| compound | space group | method | remark | result |
|---|---|---|---|---|
| monoclinic intermetallic Ba3PtGa2 | C2/c | ML-rev-vdW-DF2 | - | estimated band gap 0.00 eV |
| Cr(110) on Pd2Si(11−21) (Fe2P structure) | - | ML-r2SCAN+rVV10 | this method failed a lab check | interfacial work of separation 3.70 J/m² |
| trigonal TiCr3Al2C2 (titanium chromium aluminum carbide) | P3m1 | ML-DFT (r2SCAN) | - | estimated band gap 0.00 eV |
| LaNb12In3O36 | P1 | ML-hybrid DFT (HSE06) | - | estimated band gap 3.86 eV |